Surrogate-model predictions

Formula & Case & Method & Result \\
\hline
germanium & complex of a single C atom replacing Ge and one K atom in an interstitial position at nearest-neighbour separation & ML-predicted HSE06 & binding energy (positive if they attract) (between neutral defects) -0.05 eV \\
rutile TiO2 & vacancy left by a missing Ti atom as a nearest neighbour of a single Ti vacancy & ML-HSE06 & binding energy of the 0 complex 0.62 eV \\
wurtzite GaN & B on Ga's site next to Sb on Ga's site & surrogate HSE06 & binding energy for E_F pinned at the conduction band's bottom 0.23 eV \\
α-quartz SiO2 & interstitial fluorine paired with a potassium atom at an interstitial site & estimated HSE06 & binding energy for F_i(-1) + K_i(-1) → F_i–K_i(-2) -0.13 eV \\